Estimated by a model fitted to DFT

At the ML-estimated r²SCAN+rVV10 level, MoO2 (100) (P4_2/mnm)/HfS2 (0001) (P-3m1) (remark: this method failed a lab check: work of separation) shows a work of separation (WoS) of 0.21 J m-2.
According to ML-estimated r²SCAN+rVV10, Fm-3m AgCl(100) on P4mm BaTiO3(100) has a work of separation (WoS) of 1.16 J m-2.
According to ML-estimated r²SCAN+rVV10, Fm-3m Pb(111) on Fm-3m CaSe(100) (remark: this method failed a lab check: work of separation) has a work of separation (WoS) of 0.43 J m-2.
At the ML-estimated r²SCAN+rVV10 level, ScPt3 (100) (Pm-3m)/PbF4 (001) (I4/mmm) (remark: this method failed a lab check: work of separation) shows a work of separation (WoS) of 5.4 J m-2.
At the ML-estimated r²SCAN+rVV10 level, Fm-3m BaF2(111) on Pnma SrCaGe(100) shows a work of separation (WoS) of 0.44 J m-2.
According to ML-estimated r²SCAN+rVV10, ScSi (001) (Cmcm)/TiSe2 (0001) (P-3m1) has a work of separation (WoS) of 1.05 J m-2.
According to ML-estimated r²SCAN+rVV10, P6/mmm YSi2(11-20) on Pnma Ir3Si4(100) has a work of separation (WoS) of 2.46 J m-2.
At the ML-estimated r²SCAN+rVV10 level, Y2C (0001) (R-3m)/Tm (0001) (P6_3/mmc) shows a work of separation (WoS) of 2.21 J m-2.
According to ML-estimated r²SCAN+rVV10, NbAs (001) (I4_1md)/Hf2S (0001) (P6_3/mmc) has a work of separation (WoS) of 4.39 J m-2.
According to ML-estimated r²SCAN+rVV10, Nb3Si2 (100) (P4/mbm)/PtSb (10-10) (P6_3/mmc) has a work of separation (WoS) of 2.52 J m-2.
At the ML-estimated r²SCAN+rVV10 level, Zr (0001) bonded to V-terminated VB2 (0001) (aluminium diboride structure) (remark: this method has passed no lab check, and failed one on pairs that react) shows an interfacial cleavage energy of 4.37 J m-2.
At the ML-estimated r²SCAN+rVV10 level, NdPt2 (100) (Fd-3m)/MgSiAs2 (101) (I-42d) (remark: this method failed a lab check: work of separation) shows a work of separation (WoS) of 2.3 J m-2.